formula, space group, case, theory, remark, result
Sr0.47B0.44Al0.09O1.265 glass, -, -, ML-r²SCAN+rVV10, a learned potential made the glass, Young's modulus 55 GPa
ordered In0.75Al0.25N, Cm, In vacancy, ML-r²SCAN with HSE06 band edges, further charges may be stable, transition level above valence band (+1/0) 1.16 eV
"MgZnO (18.75% Mg)–AlGaN (81.25% Al) heterointerface, coherently strained to (0001)-oriented GaN", -, -, ML-HSE06 with spin–orbit coupling, this method failed a lab check, hole barrier from the first layer into the second 0.42 eV
glassy W0.74Au0.16Cu0.1, -, -, ML-r²SCAN, a learned potential made the glass; the modulus is about 15% above a fully relaxed glass's, Young's modulus 177 GPa
BaMg3(CO3)4, R32, Cu-for-Mg substitution, ML-HSE06, further charges may be stable, transition level above valence band (0/-1) 3.40 eV
In2SnS4, Fd-3m, at 300 K, ML-r²SCAN, -, isotopically pure lattice thermal conductivity 1.66 W/(m K)
"AlBOxNy glass (Al:B = 81:19, O:N = 60:40)", -, -, ML-r²SCAN, a learned potential made the glass, static dielectric constant 8.5
film of Ce(001) on FeSi-type RhSi(001), -, -, ML-r²SCAN+rVV10, this method failed a lab check, work of separation 3.28 J/m²
Al2In4Ag2PdPt24, P4/mmm, -, "ML-r²SCAN, quasi-harmonic to first order", -, mean linear thermal expansion at 300 K by r2SCAN 10.3 10⁻⁶/K
orthorhombic M-type lanthanum hexaferrite, -, (021) surface plane, ML-r²SCAN, -, adsorption energy of H2O by r2SCAN -0.98 eV
h-BN monolayer supported on Ga(010), -, -, ML-r²SCAN+rVV10, -, unrelaxed work of separation 0.22 J/m²
CoGaTeO6, C2/c, -, ML-r²SCAN+U, -, estimated band gap 1.14 eV